orthorhombic ZnCa2Sb2 in No. 36; ML-r2SCAN; hole polaron coupling constant (Froehlich alpha): 0.57
Li2MgGe in P-43m; ML-r2SCAN; hole polaron coupling constant (Froehlich alpha): 0.311
monoclinic V4Na2O11 in No. 12; ML-r2SCAN; hole polaron coupling constant (Froehlich alpha): 6.1
tetragonal Lu2P2S2Cl2O5 in No. 129; ML-r2SCAN+rVV10 and r2SCAN; hole polaron coupling constant (Froehlich alpha): 5.1
MgZrGe3O9 in P-6c2; ML-r2SCAN; hole polaron coupling constant (Froehlich alpha): 7.0
AgY5S8 in F-43m; ML-r2SCAN+rVV10 and r2SCAN; hole polaron coupling constant (Froehlich alpha): 2.59
orthorhombic Zr3SrCS5 in No. 36; ML-r2SCAN; hole polaron coupling constant (Froehlich alpha): 1.84
tetragonal BiPmO2Te in No. 107; ML-r2SCAN; hole polaron coupling constant (Froehlich alpha): 2.16
tetragonal Ca2Ba2SbPO in No. 107; ML-r2SCAN+rVV10 and r2SCAN; hole polaron coupling constant (Froehlich alpha): 1.16
monoclinic MgLaTe4B in No. 14; ML-r2SCAN; hole polaron coupling constant (Froehlich alpha): 1.08
rhombohedral Mg2Ca2C6N6O7 in No. 148; ML-r2SCAN; hole polaron coupling constant (Froehlich alpha): 12.2
monoclinic GaCuTeS in No. 9; ML-r2SCAN; hole polaron coupling constant (Froehlich alpha): 0.288
monoclinic Sr4BaTe5 in No. 12; ML-r2SCAN+rVV10 and r2SCAN; hole polaron coupling constant (Froehlich alpha): 1.74
monoclinic Nb2BaO6 in No. 14; ML-r2SCAN; hole polaron coupling constant (Froehlich alpha): 6.0
monoclinic Ti2Mg5O8F2 in No. 14; ML-r2SCAN; hole polaron coupling constant (Froehlich alpha): 5.8
monoclinic Al2K3Sb3 in No. 11; ML-r2SCAN+rVV10 and r2SCAN; hole polaron coupling constant (Froehlich alpha): 1.26